{"compound": "lithium zinc gallium selenide (LiZnGaSe3)", "space_group": "Cm", "system": "(010) face, from the bulk band edges", "method": "ML-r2SCAN meta-GGA", "valence band maximum below the vacuum level [eV]": 5.83}
{"compound": "antimony sulfide", "space_group": "P-1", "system": "C(Sb)", "method": "ML-DD-RSH-CAM", "remark": "further charges may be stable", "(-/0) level relative to the valence band maximum [eV]": 1.16}
{"compound": "Cr-Pt-Ru compound CrPtRu2", "space_group": "P-3m1", "system": "(10-12) face", "method": "ML-r2SCAN meta-GGA", "workfunction [eV]": 4.68}
{"compound": "Co2VSe4", "space_group": "C2", "method": "ML-r2SCAN+rVV10", "enthalpy of formation [eV atom⁻¹]": -0.50}
{"compound": "calcium chromium molybdenum oxide (Ca2Cr4MoO12)", "space_group": "C2", "method": "ML-r2SCAN meta-GGA", "enthalpy of formation [eV atom⁻¹]": -2.50}
{"compound": "HgCuSeBr", "space_group": "Pmma", "system": "H(i)", "method": "ML-r2SCAN+rVV10 with HSE06 band edges", "remark": "further charges may be stable", "(-/0) level relative to the valence band maximum [eV]": 1.07}
{"compound": "barium aluminum telluride (BaAl2Te4)", "space_group": "I-4", "system": "T/K = 300", "method": "ML-r2SCAN+rVV10", "κL (isotopically pure) [W/m·K]": 1.03}
{"compound": "Y2TiInO4", "space_group": "Cc", "system": "neutral O vacancy, O-rich", "method": "ML-r2SCAN+rVV10", "formation enthalpy [eV]": 6.17}
{"compound": "zirconium tin oxide (ZrSnO3)", "space_group": "P21/m", "system": "Sn(i)", "method": "ML-r2SCAN+rVV10 with HSE06 band edges", "remark": "further charges may be stable", "(0/+) level relative to the valence band maximum [eV]": 2.00}
{"compound": "copper yttrium oxide (CuY4O7)", "space_group": "Cmcm", "method": "ML-r2SCAN+U, with HSE06's ε∞", "static k value": 18.2}
{"compound": "potassium chloride", "space_group": "P-1", "method": "ML-r2SCAN meta-GGA", "static k value": 4.98}
{"compound": "amorphous In2O3–ZnO–GeO2 (78.6 mol% In2O3, 10.7 mol% ZnO, 10.7 mol% GeO2)", "method": "ML-r2SCAN+rVV10", "remark": "a learned potential made the glass", "dens. [g/cc]": 6.71}
{"compound": "YSiSe3", "space_group": "P21/c", "method": "ML-r2SCAN+rVV10", "estimated band-gap energy [eV]": 2.22}
{"compound": "BeGeP2", "space_group": "Cm", "method": "ML-r2SCAN meta-GGA", "ion-clamped dielectric constant (r²SCAN)": 9.8}
{"compound": "cubic NaBr (100) deposited on orthorhombic Zn2SnO4 (001) [spinel (100)]", "method": "ML-r2SCAN+rVV10 with HSE06 band edges", "Ev(NaBr) - Ev(Zn2SnO4) [eV]": -0.18}
{"compound": "amorphous Al66Sb27Sc7 oxynitride with 40% N", "method": "ML-r2SCAN meta-GGA", "remark": "a learned potential made the glass", "formation energy per atom [eV atom⁻¹]": -2.01}